ML-DFT (r2SCAN) predicts that LiAlP2O7 (C2) has a static dielectric constant ε_0 of 8.1.
ML-r²SCAN+U, with HSE06's ε∞ predicts that Bi3HfLu3O13Te (P2_1) has a static dielectric constant ε_0 of 29.0.
ML-DFT-PBEsol gives MoO8Sr2W (P2_1/c) a static dielectric constant ε_0 of 9.8.
ML-DFT (r2SCAN) predicts that CdFrO4P (P-42_1m) has a static dielectric constant ε_0 of 7.4.
ML-r²SCAN+U and HSE06 predicts that MoO6SrY2 (R-3) has a static dielectric constant ε_0 of 18.0.
ML-DFT (r2SCAN) gives K3O3Sc (C2/m) a static dielectric constant ε_0 of 8.1.
ML-r²SCAN and r²SCAN+rVV10 gives dipotassium tetrachlorozincate (Pa-3) a static dielectric constant ε_0 of 6.29.
ML-DFT (r2SCAN) gives F6PdZn (R-3) a static dielectric constant ε_0 of 6.21.
ML-DFT (r2SCAN) gives Ge4S3Se (P-4m2) a static dielectric constant ε_0 of 27.1.
ML-r²SCAN and r²SCAN+rVV10 gives BCO3Sb (C2/m) a static dielectric constant ε_0 of 7.6.
ML-DFT (r2SCAN) gives BiTaO4 (I41/a) a static dielectric constant ε_0 of 59.4.
ML-DFT (r2SCAN) gives Al2AsP (R3m) a static dielectric constant ε_0 of 9.9.
ML-DFT (LDA) gives Mg2MnO6Sn (R3) a static dielectric constant ε_0 of 13.3.
ML-hybrid DFT (HSE06) predicts that LaWN3 (C2/c) has a static dielectric constant ε_0 of 16.0.
ML-DFT (r2SCAN) gives CdF4Sr (I4_1/amd) a static dielectric constant ε_0 of 8.0.
ML-r²SCAN+rVV10 and HSE06 gives C13H14Cl2CoB2 (Imm2) a static dielectric constant ε_0 of 3.62.
ML-DFT (r2SCAN) gives Ag2CdGeS2Se2 (Fmm2) a static dielectric constant ε_0 of 10.8.
ML-r²SCAN+U, with HSE06's ε∞ predicts that MnO24Zr11 (P1) has a static dielectric constant ε_0 of 21.7.
ML-r²SCAN+U and HSE06 predicts that CdCrO6Te (P4_2nm) has a static dielectric constant ε_0 of 15.1.
ML-DFT (r2SCAN) predicts that FeO4Ta (I4_1/a) has a static dielectric constant ε_0 of 43.6.
ML-r²SCAN and r²SCAN+rVV10 gives I2S7Ti (Cmc2_1) a static dielectric constant ε_0 of 7.7.
ML-r²SCAN and HSE06 gives Ca23MnHf4O32 (Cmmm) a static dielectric constant ε_0 of 13.8.
ML-r²SCAN+D4 predicts that GeInSe3 (P4_2/m) has a static dielectric constant ε_0 of 10.1.
ML-r²SCAN+U+rVV10 and HSE06 gives AsH7N2O5V (P2_1) a static dielectric constant ε_0 of 6.24.
ML-r²SCAN and HSE06 predicts that Gd3Sc3Ir2O12 (P-1) has a static dielectric constant ε_0 of 18.7.
ML-r²SCAN and r²SCAN+rVV10 gives Bi2O2(B4O4) (P21/c) a static dielectric constant ε_0 of 9.9.
ML-r²SCAN and r²SCAN+rVV10 gives BaCaLaNaSe4 (C2) a static dielectric constant ε_0 of 13.6.
ML-DFT (r2SCAN) predicts that Mg3CrO4(SO4)2 (Cmcm) has a static dielectric constant ε_0 of 6.52.
ML-r²SCAN and r²SCAN+rVV10 predicts that O3S2SeSi3 (I4/m) has a static dielectric constant ε_0 of 4.17.
ML-r²SCAN+U and HSE06 predicts that Al8BaGa3Mo3O26V4 (C2/m) has a static dielectric constant ε_0 of 10.9.
ML-r²SCAN and r²SCAN+rVV10 predicts that Tl4SrI6 (P4/mnc) has a static dielectric constant ε_0 of 16.3.
ML-r²SCAN and r²SCAN+rVV10 gives C4H3Cl4O4Rb (P-1) a static dielectric constant ε_0 of 4.06.